Estimated by a model fitted to DFT

According to ML-estimated HSE06, a Na interstitial beside Fe on the Hf site in polar orthorhombic HfO2 (Pca21) has a binding energy with the Fermi level at mid-gap of 0.57 eV.